Estimates, from a fitted model

For each compound: ML-estimated index of refraction; ML-estimated Debye temperature [K]
LiV4.95P0.05H18N2O19: 1.78 384
Y2Ag3Te3AsS4: 3.17 198
FeGe2HO6: 1.93 476
ClFMg: 1.56 425
N12P6SZn4: 2.04 649
H22N3O14V3: 1.69 383
F2Ge3Mg7S12: 2.10 365
As4Hg3O23Si3Zn4: 1.82 347
CrGaO5Sr2: 1.97 451
N4Si2SrZn [Pna21]: 2.14 610
Se0.77Te0.23 [P3121]: 3.71 159
LiFe0.8Mn0.2PO4: 1.70 565
Cs2Mg2O12S3: 1.55 341
NaBrO2: 1.67 236
Zn2FeNO2: 2.40 403
CaF8HfNa2 [I-4]: 1.42 351